These calculated values have been blurred a little, so none is exact

Crystal; Space group; Case; Method; Migration barrier (in all three dimensions) [eV]
SiC; F-43m; +2 state of interstitial Mg, 3C; approximate r2SCAN; 2.6